Estimated by a model fitted to DFT

cubic Ar(111) on top of tetragonal FeGa3(001) was studied in ML-predicted r²SCAN+rVV10, where its work of separation equals 0.2 J/m².
Within ML-predicted r²SCAN+rVV10, hexagonal TaS2(0001) on top of tetragonal MnGa(001) is found to have a work of separation of 2.4 J/m².
Within ML-predicted r²SCAN+rVV10, cubic LuRh2(100) on top of cubic CdSe(100) (remark: this method failed a lab check: work of separation) is found to have a work of separation of 1.9 J/m².
Within ML-predicted r²SCAN+rVV10, hexagonal CuS(0001) on top of orthorhombic PdGe(111) is found to have a work of separation of 1.6 J/m².
C15 PrMg2(110) on top of hexagonal Sm(0001) was studied in ML-predicted r²SCAN+rVV10, where its work of separation equals 2 J/m².
fcc Al(100) on top of hexagonal Ti(10-11) was studied in ML-predicted r²SCAN+rVV10, where its work of separation equals 4 J/m².
β-Mo2N(100) on top of rhombohedral TlSbTe2(0001) was studied in ML-predicted r²SCAN+rVV10 (remark: this method failed a lab check: work of separation), where its work of separation equals 0.9 J/m².
marcasite-type CuSe2(101) on top of orthorhombic VB(010) was studied in ML-predicted r²SCAN+rVV10, where its work of separation equals 3.9 J/m².
Within ML-predicted r²SCAN+rVV10, Hf(0001)/β-silicon nitride-type Si3N4(10−10) (remark: this method failed its lab check) is found to have a work of separation of 3.3 J/m².
Within ML-predicted r²SCAN+rVV10, hexagonal Ru(10-11) on top of rutile RuO2(100) is found to have a work of separation of 3.1 J/m².
Within ML-predicted r²SCAN+rVV10, tetragonal AgGaSe2(101) on top of cubic PbSe(110) is found to have a work of separation of 0.5 J/m².
orthorhombic ZrPtGe(100) on top of tetragonal Mo3B2(100) was studied in ML-predicted r²SCAN+rVV10, where its work of separation equals 4.1 J/m².